Neural-network predictions for known or invented materials (not simulated directly):

According to ML-r2SCAN, Hf4Zr2GaSn2Ge6 (space group No. 127) has a 13 component of the elastic stiffness tensor in Voigt notation of 72 GPa. According to ML-r2SCAN, VZn3Pt4 (space group No. 12) has a 13 component of the elastic stiffness tensor in Voigt notation of 143 GPa. According to ML-r2SCAN+rVV10, RbDyS2 (space group No. 166) has a 13 component of the elastic stiffness tensor in Voigt notation of 28 GPa. At the ML-r2SCAN+rVV10 level, Sr6AlO2 (space group No. 12) shows a 13 component of the elastic stiffness tensor in Voigt notation of 15 GPa. According to ML-r2SCAN, TiRh5In4 (space group P4/mmm) has a 13 component of the elastic stiffness tensor in Voigt notation of 153 GPa. According to ML-r2SCAN, BaAg2SnP2 (space group No. 187) has a 13 component of the elastic stiffness tensor in Voigt notation of 35 GPa. At the ML-r2SCAN level, Tl4La2UGe4O16 (space group P-1) shows a 13 component of the elastic stiffness tensor in Voigt notation of 33 GPa. According to ML-r2SCAN, TlAc(SeO4)2 (space group No. 12) has a 13 component of the elastic stiffness tensor in Voigt notation of 21 GPa. According to ML-r2SCAN, YGa3 (space group No. 166) has a 13 component of the elastic stiffness tensor in Voigt notation of 47 GPa. At the ML-r2SCAN level, La2CoRh3Si4 (space group P-4m2) shows a 13 component of the elastic stiffness tensor in Voigt notation of 94 GPa. At the ML-r2SCAN level, HgPdRh3W (space group No. 25) shows a 13 component of the elastic stiffness tensor in Voigt notation of 154 GPa. According to ML-r2SCAN, Sr2Ni7GaP3 (space group No. 30) has a 13 component of the elastic stiffness tensor in Voigt notation of 85 GPa.